Rough figures, taken from calculations and perturbed at random

We ran approximate HSE06 on one N atom in place of a host O atom directly beside the Mo-on-In substitution in bixbyite In2O3 (Ia-3) and found that its energy lowering upon pairing, Mo_In(+2) + N_O(0) → Mo_In–N_O(+2) is 1.49 eV.